Rough figures, taken from calculations and perturbed at random.

Result for Bi2Se3/MoSe2 bilayer, approximate r2SCAN+rVV10 with HSE06 band edges level, Ec(Bi2Se3) - Ec(MoSe2): -1.4 eV.
The entry for Mo0.75W0.25S2 on WTe2 records the approximate r2SCAN+rVV10 with HSE06 band edges Ec(Mo0.75W0.25S2) - Ec(WTe2) as about 0.0 eV.
System: TeO2 on MoTe2; functional: approximate r2SCAN+rVV10 with HSE06 band edges; Ec(TeO2) - Ec(MoTe2): about 0.7 eV.
The Ec(LaOCl) - Ec(PdS2) that approximate r2SCAN+rVV10 with HSE06 band edges assigns to LaOCl/PdS2 bilayer is about 1.52 eV.
System: Sb2Te2Se/PtSe2 bilayer; functional: approximate r2SCAN+rVV10 with HSE06 band edges; Ec(Sb2Te2Se) - Ec(PtSe2): about -1.12 eV.
If you need the Ec(BiClTe) - Ec(In2Se3-tet) for BiClTe on In2Se3-tet, approximate r2SCAN+rVV10 with HSE06 band edges gives about -1.03 eV.
System: Bi2Te2Se/SnS bilayer; functional: approximate r2SCAN+rVV10 with HSE06 band edges; Ec(Bi2Te2Se) - Ec(SnS): -2.3 eV.
What does approximate r2SCAN+rVV10 with HSE06 band edges give for the Ec(GaSe) - Ec(MoSSe) of GaSe on MoSSe? 0.21 eV.
